Estimated by a model fitted to DFT

compound	space group	case	method	remark	result
4H-SiC	-	Mg_Si substitutional defect as a nearest neighbour of S on the C sublattice	ML-HSE06	-	stabilization energy of the pair in Mg_Si(-2) + S_C(+2) → Mg_Si–S_C(0) 2.67 eV
Al2O3	-	vacancy-mediated P_O (V_O partner) carrying total charge -1, corundum	surrogate HSE06	-	migration enthalpy 4.89 eV
monoclinic ZrO2	-	O interstitial beside N at an O site	ML-HSE06	-	charge-conserving binding energy for N_O(+2) + O_i(0) → N_O–O_i(+2) 2.37 eV
Hf0.5Zr0.5O2 in hafnia's polar orthorhombic form, with Hf and Zr in alternate (001) planes	-	Y_Zr-Zr_i pair	surrogate HSE06	-	binding energy (positive if they attract) (Y_Zr(-1) + Zr_i(-2) → Y_Zr–Zr_i(-3)) 0.01 eV
anatase TiO2	I41/amd	H interstitial beside Li substituting for Ti	surrogate HSE06	shallow levels aren't counted	0/-2 thermodynamic level (from VBM) 1.44 eV
monoclinic HfO2	P21/c	extra, interstitial Fe atom beside a Sr_Hf substitution	ML-HSE06	shallow levels aren't counted	+3/+2 level relative to the VBM 0.18 eV
In2O3	-	diffusing Co interstitials carrying total charge 0, bixbyite	ML-r2SCAN	-	migration barrier 0.73 eV
α-quartz SiO2	-	nearest-neighbour configuration of Sr on the Si sublattice and a single Lu atom replacing Si	ML-estimated HSE06	-	binding energy of the -3 complex -1.23 eV
β-Ga2O3	-	P-on-O substitution in the first coordination shell of the In_Ga substitutional defect	ML-predicted HSE06	-	binding energy (attraction positive) for In_Ga(0) + P_O(+3) → In_Ga–P_O(+3) -0.07 eV
wurtzite GaN	-	Mo_Ga-Sc_Ga pair	surrogate HSE06	shallow levels aren't counted	(+2/+1) level measured from the valence band maximum 1.53 eV
BAs	F-43m	lanthanum hopping via vacancies, zinc-blende, on B's site, paired with a vacancy of B, charge +1	ML-predicted HSE06	-	migration barrier 4.31 eV
zinc(II) oxide (ZnO)	-	zinc-site tin next to an interstitial vanadium atom	estimated HSE	shallow levels aren't counted	(+3/+2) level's depth below the conduction band minimum 0.96 eV
silicon	-	Te_Si substitutional defect and one Ag atom in place of a host Si atom on neighbouring sites	ML-HSE06	shallow levels aren't counted	transition level above valence band (+2/+1) 0.03 eV
Ge	-	O on Ge moving with a neighbouring V_Ge in the -1 charge state, diamond-cubic	ML-estimated HSE06	-	rate-limiting migration barrier 1.32 eV
hexagonal La2O3	-	K on La's site next to Ta on La's site	ML-estimated HSE06	shallow levels aren't counted	ε(-2/-4) referenced to the valence band edge 5.25 eV
beta-Si3N4	P63/m	Mg on Si's site next to Te on N's site	estimated HSE06	shallow levels aren't counted	transition level above valence band (+3/+2) 0.7 eV
cubic BN	-	complex of Be in place of one B atom and substitutional Ga on the B sublattice	ML-HSE06	-	binding energy of the -1 complex -0.16 eV
wurtzite AlN	-	C interstitial beside substitutional S on the N sublattice	ML-estimated HSE06	shallow levels aren't counted	+2/+1 level, VBM-referenced 1.6 eV
BeO	P63mc	titanium migration by the vacancy mechanism, wurtzite, on Be's site, paired with a vacancy of Be, charge 0	surrogate r2SCAN	-	long-range migration barrier 2.31 eV
ZnSe	F-43m	Sn migration by the vacancy mechanism, zinc-blende, on Zn's site, paired with a vacancy of Zn, charge -2	surrogate r2SCAN	-	kinetic barrier to long-range diffusion 1.59 eV
WSe2	-	interstitial Br atom [+1], bulk 2H	ML-predicted r2SCAN	-	migration energy 0.85 eV
quartz-type GeO2	-	interstitial C next to interstitial N	estimated HSE06	-	neutral binding energy 3.87 eV
ceria (CeO2)	Fm-3m	Te on O's site next to interstitial N	surrogate HSE06	shallow levels aren't counted	position of the +3/+2 level above the VBM 1.5 eV
LaAlO3	R-3c	mobile interstitial Pd carrying total charge +4, rhombohedral	ML-predicted HSE06	-	migration enthalpy 2.7 eV
C	Fd-3m	vacancy on the C sublattice paired with an interstitial N atom at nearest-neighbour distance	ML-estimated HSE06	shallow levels aren't counted	+2/+1 level relative to the VBM 0.23 eV